# Surrogate-model predictions for known or invented materials (not simulated directly)

1. Mg₂VBiO₆ in R3, for T = 300 K: ML-r2SCAN four phonon percent of heat carrying phonons scattering 8
2. Sr(OH)Br (strontium hydroxide bromide) in C2/m: ML-r2SCAN + SOC valence spin splitting 0.0 meV